Approximate values from a learned model for materials that may not exist:

ML-r2SCAN+rVV10 run on amorphous C71H27Si2 at 1.590 g/cm³ (remark: a learned potential made the glass) finished: Young's modulus (Y) = 87 GPa
ML-r2SCAN+rVV10 run on amorphous As33B25Ga13Se29 (remark: a learned potential made the glass) finished: Young's modulus (Y) = 44.9 GPa
ML-r2SCAN+rVV10 run on amorphous Ga0.51Si0.49O1.745 (remark: a learned potential made the glass) finished: Young's modulus (Y) = 71 GPa
ML-r2SCAN+rVV10 run on amorphous C72Fe9N6Si13 (density 3.173 g/cm³) (remark: a learned potential made the glass) finished: Young's modulus (Y) = 462 GPa
ML-r2SCAN+rVV10 run on amorphous Al0.82Mg0.18OxNy (N/(N+O) = 0.43) (remark: a learned potential made the glass) finished: Young's modulus (Y) = 180 GPa
ML-r²SCAN run on amorphous B11Si21Zr68 (remark: a learned potential made the glass; the modulus is about 15% above a fully relaxed glass's) finished: Young's modulus (Y) = 114 GPa
ML-r2SCAN+rVV10 run on amorphous Hf53K36Ba5Mo6 oxide (remark: a learned potential made the glass) finished: Young's modulus (Y) = 66 GPa
ML-r2SCAN+rVV10 run on amorphous Ge29Se20Te51 (remark: a learned potential made the glass) finished: Young's modulus (Y) = 19.4 GPa
ML-r2SCAN+rVV10 run on amorphous Si41P34Y20Ba5 oxide (remark: a learned potential made the glass) finished: Young's modulus (Y) = 61 GPa
ML-r2SCAN+rVV10 run on amorphous Pb0.36Te0.33Bi0.24Li0.07O1.415 (remark: a learned potential made the glass) finished: Young's modulus (Y) = 32.2 GPa
ML-r2SCAN+rVV10 run on amorphous Si24Ge10S50Te16 (remark: a learned potential made the glass) finished: Young's modulus (Y) = 14.3 GPa
ML-r²SCAN run on amorphous Cu68N20Ta7B5 (remark: a learned potential made the glass; the modulus is about 15% above a fully relaxed glass's) finished: Young's modulus (Y) = 85 GPa
ML-r2SCAN+rVV10 run on amorphous H53Pt19Sc28 (density 2.179 g/cm³) (remark: a learned potential made the glass) finished: Young's modulus (Y) = 112 GPa
ML-r²SCAN run on amorphous Si6Ta4W90 (remark: a learned potential made the glass; the modulus is about 15% above a fully relaxed glass's) finished: Young's modulus (Y) = 228 GPa
ML-r2SCAN+rVV10 run on amorphous W0.6Al0.31B0.09OxNy (N/(N+O) = 0.6) (remark: a learned potential made the glass) finished: Young's modulus (Y) = 138 GPa
ML-r2SCAN+rVV10 run on amorphous P6Ga5Se78Te11 (remark: a learned potential made the glass) finished: Young's modulus (Y) = 14.8 GPa
ML-r2SCAN+rVV10 run on amorphous Al0.63Si0.22Zr0.11B0.04OxNy (N/(N+O) = 0.16) (remark: a learned potential made the glass) finished: Young's modulus (Y) = 142 GPa
ML-r2SCAN+rVV10 run on amorphous Ge17Se29Te54 (remark: a learned potential made the glass) finished: Young's modulus (Y) = 17.2 GPa
ML-r2SCAN+rVV10 run on amorphous Ge44Mg11Se45 (remark: a learned potential made the glass) finished: Young's modulus (Y) = 38.9 GPa
ML-r2SCAN+rVV10 run on amorphous W86Al14 oxide (remark: a learned potential made the glass) finished: Young's modulus (Y) = 38.6 GPa
ML-r2SCAN+rVV10 run on amorphous Al86Hf14 oxynitride with 47% N (remark: a learned potential made the glass) finished: Young's modulus (Y) = 188 GPa
ML-r2SCAN+rVV10 run on amorphous Ti51B49 oxynitride with 50% N (remark: a learned potential made the glass) finished: Young's modulus (Y) = 127 GPa
ML-r2SCAN+rVV10 run on amorphous Y0.7Al0.3OxNy (N/(N+O) = 0.26) (remark: a learned potential made the glass) finished: Young's modulus (Y) = 117 GPa
ML-r2SCAN+rVV10 run on amorphous Al0.49Ti0.3Si0.15La0.06O1.725 (remark: a learned potential made the glass) finished: Young's modulus (Y) = 119 GPa